ML-r2SCAN+rVV10 gives Al2TeSe6 (C2/m) an estimated gap slope with log volume of 1.1 eV.